Machine-learning estimates, not calculations

Formula & Space group & Case & Method & Remark & Result \\
\hline
4H-SiC & - & As_C-As_Si pair & ML-estimated HSE06 & shallow levels aren't counted & transition level above valence band (+1/0) 2.65 eV \\
bixbyite In2O3 & Ia-3 & Mo on In's site next to Nb on In's site & surrogate HSE06 & shallow levels aren't counted & transition level above valence band (+4/+3) 1.65 eV \\
monoclinic HfO2 & P21/c & Br_O substitutional defect next to Nb occupying one Hf site & ML-estimated HSE06 & shallow levels aren't counted & transition level for +4/+2 relative to the VBM 0.56 eV \\
θ-Al2O3 & C2/m & one F atom in place of a host O atom and the In_Al substitutional defect on neighbouring sites & estimated HSE06 & shallow levels aren't counted & transition level above valence band (+1/-1) 5.37 eV \\
Si & - & interstitial vanadium adjacent to interstitial Cu & ML-HSE06 & shallow levels aren't counted & transition level above valence band (+1/0) 0.69 eV \\
HfZrO4 & Pc & Be_Hf-S_O pair, an ordered alloy & estimated HSE06 & shallow levels aren't counted & transition level above valence band (0/-2) 2.75 eV \\
rhombohedral LaAlO3 & - & Sr occupying one La site immediately neighbouring P on the Al sublattice & ML-predicted HSE06 & shallow levels aren't counted & +2/+1 thermodynamic level (from VBM) 0.02 eV \\
wurtzite GaN & - & Mg on the Ga sublattice next to a vacancy left by a missing N atom & surrogate HSE06 & shallow levels aren't counted & transition level above valence band (+2/0) 0.77 eV \\
sphalerite ZnTe & - & Ni on Zn's site next to interstitial Cu & ML-HSE06 & shallow levels aren't counted & ε(+1/0) referenced to the valence band edge 0.75 eV \\
orthorhombic Si2N2O & - & Al substituting for Si as a nearest neighbour of Ca on the Si sublattice & ML-HSE06 & shallow levels aren't counted & -1/-2 ionization level above the VBM 2.42 eV \\
β-Ga2O3 & - & nearest-neighbor pair of a V_Ga vacancy and substitutional lutetium on the gallium sublattice & ML-HSE06 & shallow levels aren't counted & thermodynamic charge transition level (+1/0) from the valence band 1.21 eV \\
hexagonal La2O3 & - & nearest-neighbor pair of titanium substituting for lanthanum and a carbon atom occupying a lanthanum site & surrogate HSE06 & shallow levels aren't counted & transition level above valence band (+4/+3) 0.44 eV \\
cubic ZnS & - & As on S's site next to Sn on Zn's site & surrogate HSE06 & shallow levels aren't counted & transition level for +1/-1 relative to the VBM 2.51 eV \\
rutile GeO2 & - & Zn_Ge substitutional defect with substitutional Se on the O site as its nearest neighbour & surrogate HSE06 & shallow levels aren't counted & ε(0/-1) above the valence band maximum 1.66 eV \\
α-Ge & - & Cr_Ge-Ga_Ge complex & ML-estimated HSE06 & shallow levels aren't counted & (0/-1) level measured from the valence band maximum 0.08 eV \\
anatase (TiO2) & - & Ca at a Ti site paired with a V_O vacancy & estimated HSE06 & shallow levels aren't counted & energy of the +2/0 transition above the valence band top 1.06 eV \\
diamond & - & complex of one K atom in place of a host C atom and As on the C sublattice at nearest-neighbour separation & ML-HSE06 & shallow levels aren't counted & thermodynamic +1/0 level above the valence band 0.9 eV \\
bulk 2H-MoS2 & - & Y_Mo-V_Mo complex & surrogate HSE06 & shallow levels aren't counted & 0/-1 level, VBM-referenced 0.06 eV \\
HfSiO4 & I41/amd & nearest-neighbor pair of Zn substituting for Hf and As at a Si site & surrogate HSE06 & shallow levels aren't counted & 0/-1 level relative to the VBM 0.88 eV \\